These calculated values have been blurred a little, so none is exact.

Approximate HSE06 hybrid DFT segregation energy (from the interior of In0.5Al0.5P) for the N-on-P substitutional defect at the interface of In0.5Al0.5P on (001)-oriented In0.5Ga0.5P (1.55×10¹⁴ per cm²): about 0.0 eV.
For a system consisting of substitutional B on the Ga or In site at the In0.25Ga0.75N/GaN(0001) heterointerface (0.71×10¹⁴ per cm²), the approximate r2SCAN meta-GGA segregation energy (from the interior of GaN) is -0.33 eV.
As for F as an interstitial at the interface of Si0.75Ge0.25 on Si(001) (0.84×10¹⁴ per cm²) (remark: the alloy is an ordered stand-in), the segregation energy (from the interior of Si0.75Ge0.25) with approximate r2SCAN meta-GGA comes out at about 0.0 eV.
Approximate HSE06 hybrid DFT predicts the segregation energy (from the interior of GaAs) for the Te-on-As substitutional defect at the interface of In0.25Ga0.75As on (001)-oriented GaAs (1.56×10¹⁴ per cm²) to be -0.1 eV.
